amorphous As27Ge16Te57 by ML-r²SCAN with HSE06's shift (remark: a learned potential made the glass; this method failed a lab check) => estimated E_g (Tauc) 0.68 eV
a-Al20Ba19.5Si7.5La3O11.5N38.4 by ML-r²SCAN with HSE06's shift (remark: a learned potential made the glass; this method failed a lab check) => estimated E_g (Tauc) 2.99 eV
a-La18.8Al11.5Hf8.1O61.6 by ML-r²SCAN with HSE06's shift (remark: a learned potential made the glass; this method failed a lab check) => estimated E_g (Tauc) 5.56 eV
amorphous Sn64Co24Hf12 oxide by ML-r²SCAN with HSE06's shift (remark: a learned potential made the glass; this method failed a lab check) => estimated E_g (Tauc) 2.81 eV
a-Zr16Hf8.3Ta7.7O67.9 by ML-r²SCAN with HSE06's shift (remark: a learned potential made the glass; this method failed a lab check) => estimated E_g (Tauc) 4.91 eV
amorphous Mo69Si17Hf14 oxide by ML-r²SCAN with HSE06's shift (remark: a learned potential made the glass; this method failed a lab check) => estimated E_g (Tauc) 4.06 eV
a-Si28.3Ba7.5O64.2 by ML-r²SCAN with HSE06's shift (remark: a learned potential made the glass; this method failed a lab check) => estimated E_g (Tauc) 6.38 eV
a-Hf17.4Zr6.9Ta6.6Pb2O67.1 by ML-r²SCAN with HSE06's shift (remark: a learned potential made the glass; this method failed a lab check) => estimated E_g (Tauc) 4.74 eV
amorphous boron-tellurium-selenium (43 at.% B, 27 at.% Te and 30 at.% Se) by ML-r²SCAN with HSE06's shift (remark: a learned potential made the glass; this method failed a lab check) => estimated E_g (Tauc) 1.72 eV
lanthanum-silicon amorphous alloy (86 at.% La and 14 at.% Si) by ML-r²SCAN with HSE06's shift (remark: a learned potential made the glass; this method failed a lab check) => estimated E_g (Tauc) 2.20 eV
amorphous gallium-germanium-phosphorus-selenium (6 at.% Ga, 25 at.% Ge, 37 at.% P and 32 at.% Se) by ML-r²SCAN with HSE06's shift (remark: a learned potential made the glass; this method failed a lab check) => estimated E_g (Tauc) 1.25 eV
a-Ti21.3Al7.8P4.7O66.2 by ML-r²SCAN with HSE06's shift (remark: a learned potential made the glass; this method failed a lab check) => estimated E_g (Tauc) 4.16 eV
a-Al15.7W11.6Ta4.1O68.6 by ML-r²SCAN with HSE06's shift (remark: a learned potential made the glass; this method failed a lab check) => estimated E_g (Tauc) 4.32 eV
amorphous Si64B36 oxynitride with 29% N by ML-r²SCAN with HSE06's shift (remark: a learned potential made the glass; this method failed a lab check) => estimated E_g (Tauc) 5.51 eV
a-Si31Ba4.6Al2.7O43.8N17.9 by ML-r²SCAN with HSE06's shift (remark: a learned potential made the glass; this method failed a lab check) => estimated E_g (Tauc) 5.37 eV
a-Si25.3Al9.1Zr5.1O32.7N27.8 by ML-r²SCAN with HSE06's shift (remark: a learned potential made the glass; this method failed a lab check) => estimated E_g (Tauc) 3.88 eV